A fitted model's guesses for known or invented materials (not calculations).

Sc and Y on each other's sites in orthorhombic YSc2 in Cmcm (charge: 0) was studied in ML-DFT-r2SCAN, where its swap energy ΔE_swap for two nearby atoms equals 0.3 eV.

Ca3La4Bi2S12 in P4122 was studied in ML-DFT-r2SCAN, where its modulus of elasticity in shear equals 26 GPa.

Within ML-r²SCAN with HSE06 band edges, a vacant P site (Va_P) in monoclinic barium phosphate (Ba3(PO4)2) in P21/c (in the growth that favours it most) (remark: further charges may be stable) is found to have an energy of defect formation with the Fermi level at the gap centre of 3.1 eV.

Within ML-r²SCAN+rVV10, amorphous P52In41Zn7 oxide (remark: a learned potential made the glass) is found to have a Young's modulus of 68 GPa.